Sn0.82La0.18O1.91 glass
functional: ML-r²SCAN+rVV10
remark: a learned potential made the glass
mass per unit volume: 6.48 g/cm³